# Surrogate-model predictions for materials that may not exist (not simulated directly)

We ran ML-r2SCAN+U on MgCo3(SiO3)4 [R3] (remark: without LO-TO splitting) and found that its top optical phonon is 1049 cm⁻¹.
When Sr3Si3RuO11 [R-3] is calculated with ML-DFT (r2SCAN) (remark: without LO-TO splitting), the top optical phonon is 1041 cm⁻¹.
We ran ML-DFT (r2SCAN) on C<sub>19</sub>H<sub>15</sub>N<sub>3</sub>OS [P2<sub>1</sub>] (remark: without LO-TO splitting) and found that its top optical phonon is 3179 cm⁻¹.
When Na9Np2B3P4O23 [C2] is calculated with ML-DFT (r2SCAN) (remark: without LO-TO splitting), the top optical phonon is 1307 cm⁻¹.
When LiInOF<sub>2</sub> [Pnma] is calculated with ML-r2SCAN+rVV10 (remark: without LO-TO splitting), the top optical phonon is 666 cm⁻¹.
When CsH<sub>3</sub>F<sub>4</sub> [R-3c] is calculated with ML-DFT (r2SCAN) (remark: without LO-TO splitting), the top optical phonon is 2526 cm⁻¹.
We ran ML-DFT (r2SCAN) on Ba<sub>16</sub>O<sub>15</sub>Se [P1] (remark: without LO-TO splitting) and found that its top optical phonon is 410 cm⁻¹.
We ran ML-DFT (r2SCAN) on La<sub>3</sub>(SO<sub>6</sub>)(BO<sub>3</sub>) [P6<sub>3</sub>] (remark: without LO-TO splitting) and found that its top optical phonon is 1426 cm⁻¹.
We ran ML-DFT (r2SCAN) on CaS4Al8 [Cmmm] (remark: without LO-TO splitting) and found that its top optical phonon is 453 cm⁻¹.
We ran ML-r2SCAN+rVV10 on TaMg<sub>2</sub> [P-6m2] (remark: without LO-TO splitting) and found that its top optical phonon is 311 cm⁻¹.
We ran ML-hybrid DFT (HSE06) on Ge2Li2As4O13 [Pba2] (remark: without LO-TO splitting) and found that its top optical phonon is 998 cm⁻¹.
When CrFe<sub>3</sub>Ni<sub>2</sub>Pt<sub>2</sub> [Cmme] is calculated with ML-DFT (r2SCAN) (remark: without LO-TO splitting), the top optical phonon is 290 cm⁻¹.
We ran ML-DFT (r2SCAN) on HfGa6Cu3O13 [P21/c] (remark: without LO-TO splitting) and found that its top optical phonon is 752 cm⁻¹.
When CsScW<sub>2</sub>O<sub>8</sub> [P2<sub>1</sub>] is calculated with ML-r2SCAN+rVV10 (remark: without LO-TO splitting), the top optical phonon is 965 cm⁻¹.
We ran ML-r2SCAN+rVV10 on K2NbF7 [P21/c] (remark: without LO-TO splitting) and found that its top optical phonon is 648 cm⁻¹.
When copper(I) tetrathiomolybdate [P1] is calculated with ML-r2SCAN+rVV10 (remark: without LO-TO splitting), the top optical phonon is 474 cm⁻¹.
We ran ML-DFT (r2SCAN) on ZrW2O8 [P213] (remark: without LO-TO splitting) and found that its top optical phonon is 1055 cm⁻¹.
When CaZr(PO<sub>4</sub>)<sub>2</sub> [C2/c] is calculated with ML-DFT (r2SCAN) (remark: without LO-TO splitting), the top optical phonon is 1192 cm⁻¹.
We ran ML-r2SCANh on ordered CaSe<sub>0.5</sub>S<sub>0.5</sub> [Pbcn] (remark: without LO-TO splitting) and found that its top optical phonon is 278 cm⁻¹.
When CsAsSeSO<sub>8</sub> [P-1] is calculated with ML-DFT (r2SCAN) (remark: without LO-TO splitting), the top optical phonon is 1188 cm⁻¹.
We ran ML-DFT (r2SCAN) on Al<sub>2</sub>Sn<sub>2</sub>O<sub>7</sub> [Fd-3m] (remark: without LO-TO splitting) and found that its top optical phonon is 816 cm⁻¹.
We ran ML-DFT (r2SCAN) on La<sub>2</sub>P<sub>2</sub>Pd<sub>3</sub>Pt<sub>2</sub>Rh [R3] (remark: without LO-TO splitting) and found that its top optical phonon is 350 cm⁻¹.
When Na2BiAlS4 [R-3m] is calculated with ML-DFT (r2SCAN) (remark: without LO-TO splitting), the top optical phonon is 355 cm⁻¹.
When Sc2MoO5 [P21] is calculated with ML-hybrid DFT (HSE06) (remark: without LO-TO splitting), the top optical phonon is 754 cm⁻¹.
When LuAl2V [C222] is calculated with ML-DFT (r2SCAN) (remark: without LO-TO splitting), the top optical phonon is 355 cm⁻¹.
We ran ML-PBE0 on CsNbO3 [Cc] (remark: without LO-TO splitting) and found that its top optical phonon is 873 cm⁻¹.
We ran ML-DFT (r2SCAN) on niobium(V) oxide [Pbam] (remark: without LO-TO splitting) and found that its top optical phonon is 942 cm⁻¹.
We ran ML-DFT (r2SCAN) on EuTiO<sub>3</sub>F [C2/m] (remark: without LO-TO splitting) and found that its top optical phonon is 762 cm⁻¹.
When Ra<sub>3</sub>AlF<sub>9</sub> [Pnma] is calculated with ML-DFT (r2SCAN) (remark: without LO-TO splitting), the top optical phonon is 644 cm⁻¹.
When PbSr(SeO<sub>3</sub>)<sub>2</sub> [Pnma] is calculated with ML-r2SCAN+U (remark: without LO-TO splitting), the top optical phonon is 833 cm⁻¹.
When Sr<sub>2</sub>Ti<sub>16</sub>SeO<sub>31</sub> [Imm2] is calculated with ML-DFT (r2SCAN) (remark: without LO-TO splitting), the top optical phonon is 859 cm⁻¹.
We ran ML-DFT (r2SCAN) on Ho<sub>3</sub>Zn<sub>3</sub>CuSnS<sub>10</sub> [C2/m] (remark: without LO-TO splitting) and found that its top optical phonon is 365 cm⁻¹.